Estimates, from a fitted model

# ML-estimated forbidden gap [electronvolts]; ML-estimated thermal conductivity [W/mK]; ML-estimated modulus of rigidity [GPa]; ML-estimated bulk modulus [GPa]
Sc0.8Fe0.2CuO2 2.9, 4.02, 48.7, 150
Sc3AsO6 4.3, 3.34, 56, 130
PbTe0.225O0.225Se0.35S0.2 0.51, 0.59, 22.6, 44
Sn3PdI16 1.3, 0.56, 5.4, 10
neodymium digermanate 4.9, 2.21, 56, 130
Mg3Zn6Ge2Se11 2.4, 1.36, 22.0, 46
YCuZn2Se4 1.7, 1.45, 24.8, 55
Ga0.39In0.61As 0.67, 8.0, 33.7, 64
Li2In1.95GeSb0.05Se6 2.3, 1.65, 15.5, 30
RbSiAsS5 2.6, 1.07, 10.7, 17
Cu1.5Mn0.5O2 1.3, 5.3, 33.9, 120
Hf0.2Zr0.8SiO4 7.0, 9.7, 104, 230
BaCuAsSe3 1.6, 0.73, 17.8, 32
BaFe1.5Cu0.5S2.26Se0.59 0.48, 1.35, 21.9, 47
SrIr4In2P4 0.41, 5.3, 59, 140
Na5BrSe2 2.9, 1.99, 13.6, 24
Er0.16Yb1.84O3 4.9, 4.36, 66, 150
LaBiSe3 0.43, 0.66, 24.0, 53
In6C3N2 0.80, 8.1, 54, 100
Na2Ag4S3 1.4, 0.51, 15.8, 47
Bi2S0.3Se2.7 0.42, 0.82, 20.2, 42
TbLa(AsO4)2 5.4, 4.14, 52, 130
NaPr(FeS3)2 0.8, 1.77, 23.0, 49
rhombohedral LaFe0.4Mn0.6O3 (R-3c) 1.0, 3.83, 65, 140